Neural-network predictions.

We ran ML-DFT-r2SCAN on Ru alloyed with Se (T = 600 K) and found that its free energy of segregation to grain boundaries is -1.23 eV. We ran ML-r²SCAN+rVV10 on MgLaCsSe3 (space group Cmcm, No. 63) and found that its mean electron mass is 0.74 electron masses. When fluorite CaF2(111)/zinc-blende ZnTe(110) is calculated with ML-r²SCAN+rVV10 (remark: this method failed a lab check), the work of separation is 0.25 J/m². We ran ML-DFT-r2SCAN on amorphous Ga53Si47 oxide (remark: a learned potential made the glass) and found that its static dielectric constant is 6.87. When a-Sb–Se–S (31 at.% Sb, 19 at.% Se and 50 at.% S) is calculated with ML-r²SCAN+rVV10 (remark: a learned potential made the glass), the Young's modulus is 19.7 GPa. When an isolated V solute atom in germanium (Ge) (space group Cmce, No. 64) is calculated with ML-r²SCAN+rVV10, the heat of solution from its element is 0.82 eV. When an AlxGa1−xN (x = 0.375)/ZnO heterostructure, coherently strained to (0001)-oriented GaN is calculated with ML-HSE06+SOC (remark: this method failed a lab check), the hole barrier from the first layer into the second is -0.34 eV. When GaZnTiHf (space group I-4m2, No. 119) is calculated with ML-DFT-r2SCAN, the plasma frequency is 3.69 eV. When Ga3PdBa (space group Cmcm, No. 63) is calculated with ML-DFT-r2SCAN, the resistivity at 300 K is 31.9 μΩ cm. When the (01-15) Cr2CuK2O8 surface (space group R-3m, No. 166) (from the bulk band edges) is calculated with ML-DFT-r2SCAN, the ionization potential is 6.68 eV. We ran ML-PBE0 on TlScAl2O6 (space group P21/m) (remark: without LO-TO splitting) and found that its top optical phonon is 746 cm⁻¹. When amorphous Y62Co16Nb12La10 oxide is calculated with ML-r²SCAN+rVV10 (remark: a learned potential made the glass), the formation energy is -3.47 eV/atom. When the (100) HTe2 surface (space group P21/c, No. 14) is calculated with ML-DFT-r2SCAN, the ionization potential is 4.90 eV. We ran ML-DFT-r2SCAN on V15CrCoSi6Mo4 (space group Imma, No. 74) and found that its shear modulus is 120 GPa. We ran ML-DFT-r2SCAN on Cu alloyed with Bi (T = 500 K) and found that its free energy of segregation to grain boundaries is -1.04 eV. When Nb2FeCuAg12 (space group P3m1) is calculated with ML-DFT-r2SCAN, the plasma frequency is 3.36 eV.